Estimated by a model fitted to DFT

film of SrNb4O6 (001) (P4/mmm) on HfRu (100) (Pm-3m) by estimated r2SCAN+rVV10 → work of separation 2.36 J m-2
P63/mmc Co(10-10) on P63/mmc Ta2AlC(0001) by estimated r2SCAN+rVV10 → work of separation 4.99 J m-2
film of Cr (110) (Im-3m) on FeNi3 (100) (Pm-3m) by estimated r2SCAN+rVV10 → work of separation 5.16 J m-2
film of Nb5Te4 (110) (I4/m) on Sb (0001) (R-3m) by estimated r2SCAN+rVV10 → work of separation 0.33 J m-2
film of SrHg (110) (Pm-3m) on Bi2O2Se (103) (I4/mmm) by estimated r2SCAN+rVV10 (remark: this method failed a lab check: work of separation) → work of separation 1.41 J m-2
film of Hf (10-11) (P63/mmc) on Co2FeAl (110) (Fm-3m) by estimated r2SCAN+rVV10 → work of separation 4.24 J m-2
film of MgMoO4 (110) (C2/m) on InSe (0001) (P63/mmc) by estimated r2SCAN+rVV10 → work of separation 0.23 J m-2
film of MnSb (10-10) (P63/mmc) on Ti3AlN (110) (Pm-3m) by estimated r2SCAN+rVV10 → work of separation 3.05 J m-2
film of FeNi3 (110) (Pm-3m) on K2S3 (100) (Cmc21) by estimated r2SCAN+rVV10 (remark: this method failed a lab check: work of separation) → work of separation 1.98 J m-2
film of Pd2Ge (11-21) (P-62m) on CdSe (110) (F-43m) by estimated r2SCAN+rVV10 (remark: this method failed a lab check: work of separation) → work of separation 0.93 J m-2
film of Pt2B (0001) (P63/mmc) on AlAsO4 (0001) (P3121) by estimated r2SCAN+rVV10 (remark: this method failed a lab check: work of separation) → work of separation 1.01 J m-2
Fd-3m ScNi2(100) on Cmcm CaTi2O4(001) by estimated r2SCAN+rVV10 → work of separation 2.64 J m-2